Predictions of a model fitted to DFT (not first-principles results):

ErZr2Mn9 (R-3m, No. 166) by ML-r2SCAN meta-GGA → shear modulus μ 65 GPa
C2H4Br2Pd (P-1, No. 2) by ML-HSE06 hybrid DFT → predicted VBM–CBM gap 3.02 eV
ordered Ga0.5Al0.5Sb (I-42d, No. 122), Mg_Al center by ML-HSE06 hybrid DFT (remark: further charges may be stable) → acceptor ionization energy (0/-) 0.01 eV
CdGa4As4S (11-20) (R3m, No. 160), from the bulk band edges by ML-r2SCAN meta-GGA → VBM depth below vacuum 5.16 eV